Estimated by a model fitted to DFT

We ran ML-estimated r2SCAN+rVV10 on Li(110)/rhombohedral Al2O3(0001) (remark: this method failed a lab check: work of separation) and found that its work of separation W_sep is 2.11 J/m2.
When Fm-3m Pd(111) on P42/mnm MnF2(100) is calculated with ML-estimated r2SCAN+rVV10 (remark: this method failed a lab check: work of separation), the work of separation W_sep is 0.63 J/m2.
We ran ML-estimated r2SCAN+rVV10 on SrBiO3(011)/B6As(0001) and found that its work of separation W_sep is 3.59 J/m2.
When Mo(110)/MoGe2(101) is calculated with ML-estimated r2SCAN+rVV10, the work of separation W_sep is 3.94 J/m2.